formula  functional  remark  result
amorphous Si82Ta18 oxide  ML-HSE06  a learned potential made the glass  estimated electronic gap counting tail states 5.56 eV
amorphous 81SiO2·16.1Al2O3·3Y2O3  ML-r²SCAN  a learned potential made the glass  estimated electronic gap counting tail states 4.76 eV
amorphous Ge8Si14Se33S45  ML-r²SCAN+D3  a learned potential made the glass  estimated E_gap (excl. tail states) 2.21 eV
amorphous Si0.64Y0.2Sc0.16O1.108N0.475  ML-HSE06  a learned potential made the glass  estimated electronic gap counting tail states 4.46 eV
amorphous Ge30Sb11Te26Se33  ML-r²SCAN+D3  a learned potential made the glass  estimated E_gap (excl. tail states) 1.23 eV
amorphous Si0.62Sc0.34Y0.04O1.652N0.105  ML-HSE06  a learned potential made the glass  estimated electronic gap counting tail states 4.97 eV
amorphous 52.2Al2O3·24.8Ta2O5·23GeO2  ML-r²SCAN  a learned potential made the glass  estimated electronic gap counting tail states 3.89 eV
amorphous Sr59Si34La7 oxide  ML-HSE06  a learned potential made the glass  estimated electronic gap counting tail states 4.95 eV
amorphous Mg67Ni33 oxynitride with 27% N  ML-HSE06  a learned potential made the glass  estimated electronic gap counting tail states 3.16 eV
amorphous 86SiO2·14SrO  ML-HSE06  a learned potential made the glass  estimated electronic gap counting tail states 5.50 eV
amorphous Sr61As22Ti17 oxide  ML-r²SCAN  a learned potential made the glass  estimated electronic gap counting tail states 3.54 eV
amorphous 83.7SiO2·16.3Y2O3  ML-HSE06  a learned potential made the glass  estimated electronic gap counting tail states 5.86 eV
amorphous 43.7Y2O3·41.3SiO2·15.1Al2O3  ML-HSE06  a learned potential made the glass  estimated electronic gap counting tail states 5.45 eV
amorphous Ge9As14Sb17Te50Se10  ML-r²SCAN+D3  a learned potential made the glass  estimated E_gap (excl. tail states) 1.06 eV
amorphous Si71Y20Sc9 oxynitride with 23% N  ML-r²SCAN  a learned potential made the glass  estimated electronic gap counting tail states 3.61 eV
amorphous Si84Mg16 oxynitride with 6% N  ML-r²SCAN  a learned potential made the glass  estimated electronic gap counting tail states 4.12 eV
amorphous Ta82Si11Y7 oxide  ML-r²SCAN  a learned potential made the glass  estimated electronic gap counting tail states 3.67 eV
amorphous Si49Ta41Gd10 oxide  ML-HSE06  a learned potential made the glass  estimated electronic gap counting tail states 5.09 eV
amorphous 75.8SiO2·14.3MgO·6.6Ta2O5·3.3La2O3  ML-r²SCAN  a learned potential made the glass  estimated electronic gap counting tail states 4.01 eV
amorphous Sc40Al28Sb25Sr7 oxide  ML-r²SCAN  a learned potential made the glass  estimated electronic gap counting tail states 3.60 eV
amorphous Rh41La40Sb19 oxide  ML-r²SCAN  a learned potential made the glass  estimated electronic gap counting tail states 2.85 eV
amorphous Si0.5Y0.5O1.105N0.43  ML-r²SCAN  a learned potential made the glass  estimated electronic gap counting tail states 3.56 eV
amorphous Si15As51Te17Se17  ML-r²SCAN+D3  a learned potential made the glass  estimated E_gap (excl. tail states) 1.41 eV
amorphous Ge57Sb15S28  ML-HSE06  a learned potential made the glass  estimated E_gap (excl. tail states) 1.49 eV
amorphous Sc50Ga39Ho11 oxynitride with 40% N  ML-r²SCAN  a learned potential made the glass  estimated electronic gap counting tail states 2.75 eV
amorphous Ge0.45Al0.43Sr0.12O1.317N0.232  ML-HSE06  a learned potential made the glass  estimated electronic gap counting tail states 4.05 eV
amorphous Ga22Ge47Se31  ML-r²SCAN+D3  a learned potential made the glass  estimated E_gap (excl. tail states) 1.48 eV
amorphous Si85Mg8Al7 oxide  ML-HSE06  a learned potential made the glass  estimated electronic gap counting tail states 5.94 eV
amorphous 59.6SiO2·26.5Al2O3·6Y2O3·7.9TiO2  ML-HSE06  a learned potential made the glass  estimated electronic gap counting tail states 4.75 eV
amorphous Si71La21Y8 oxide  ML-r²SCAN  a learned potential made the glass  estimated electronic gap counting tail states 4.56 eV
amorphous As31Ge20Si16Te25Se8  ML-HSE06  a learned potential made the glass  estimated E_gap (excl. tail states) 1.56 eV
amorphous 69.1MgO·23.5La2O3·7.4SiO2  ML-HSE06  a learned potential made the glass  estimated electronic gap counting tail states 4.77 eV